Surrogate-model predictions

Q: What does ML-predicted HSE06 give for Ga on O's site next to interstitial Cr in cubic Sc2O3 (space group Ia-3) (remark: shallow levels aren't counted)?
A: The (+7/+5) defect level above the top of the valence band is 1.46 eV.

Q: What does ML-estimated HSE06 give for the F-vacancy pair (F(i)–V(Zn)) in zinc monoxide?
A: The pair binding energy (energy released on pairing) for (V(Zn)–F(i))^{•} from V(Zn)^{•} + F(i)^{×} is 2.07 eV.

Task: estimate the estimated HSE06 result for B on Si's site next to interstitial Na in beta-Si3N4 (space group P63/m).
Answer: pair binding energy (energy released on pairing) for neutral pair from neutral constituents 5.47 eV

Task: estimate the estimated HSE06 result for Ti migration by the vacancy mechanism in ZnSe (space group F-43m) (zinc-blende, on Zn's site, paired with a vacancy of Zn, charge -3).
Answer: migration barrier 1.51 eV

Q: What does surrogate HSE06 give for vanadium at an interstitial site complexed with a Cl atom occupying a F lattice site in calcium difluoride (space group Fm-3m, no. 225)?
A: The pair binding energy (energy released on pairing) for (Cl(F)–vanadium(i))^{••••} from Cl(F)^{••} + vanadium(i)^{••} is -1.23 eV.

Task: estimate the surrogate HSE06 result for the O-Zr pair (O(i)–Zr(W)) in tungstenite (tungsten(IV) sulfide) (space group P63/mmc, no. 194) (remark: shallow levels aren't counted).
Answer: (-1/-2) defect level above the top of the valence band 0.67 eV

Q: What does ML-estimated HSE06 give for Cl on Si's site next to Pd on Si's site in diamond cubic Si (space group Fd-3m)?
A: The pair binding energy (energy released on pairing) for (Cl(Si)–Pd(Si))^{•} from Cl(Si)^{•} + Pd(Si)^{×} is 2 eV.

Q: What does ML-HSE06 give for As on Mg's site next to interstitial Li in MgO (space group Fm-3m)?
A: The pair binding energy (energy released on pairing) for (As(Mg)–Li(i))^{••} from As(Mg)^{•} + Li(i)^{•} is -0.12 eV.

Q: What does ML-HSE06 give for As on O's site next to a vacancy of Y in cubic Y2O3 (space group Ia-3) (remark: shallow levels aren't counted)?
A: The (+2/0) defect level below the bottom of the conduction band is 3.22 eV.

Q: What does estimated HSE06 give for the Co-C pair (Co(i)–C(N)) in gallium mononitride (remark: shallow levels aren't counted)?
A: The (+1/0) defect level above the top of the valence band is 2.11 eV.

Q: What does surrogate HSE06 give for the Co-C pair (Co(i)–C(O)) in m-hafnium(IV) oxide (remark: shallow levels aren't counted)?
A: The (+5/+3) defect level above the top of the valence band is 2.21 eV.

Task: estimate the surrogate HSE06 result for C migration by the vacancy mechanism in ZrO2 (space group P42/nmc) (tetragonal, on O's site, paired with a vacancy of O, charge -2).
Answer: migration barrier 2.67 eV

Task: estimate the surrogate HSE06 result for the Co-As pair (Co(i)–As(O)) in corundum (aluminum(III) oxide).
Answer: pair binding energy (energy released on pairing) for (As(O)–Co(i))^{×} from As(O)′ + Co(i)^{•} 1.13 eV

Q: What does ML-HSE06 give for the Co-Be pair (Co(i)–Be(B)) in c-boron nitride?
A: The pair binding energy (energy released on pairing) for Fermi level at the conduction band minimum is 0.04 eV.

Q: What does ML-estimated HSE06 give for Ti hopping between interstitial positions in 3C-carborundum (q = +1)?
A: The migration barrier is 2.55 eV.

Task: estimate the estimated HSE06 result for the W-C pair (WSn–CO) in alpha-tin(II) oxide (space group P4/nmm, no. 129).
Answer: pair binding energy (energy released on pairing) for (C(O)–W(Sn))^{×} from C(O)^{×} + W(Sn)^{×} 0.57 eV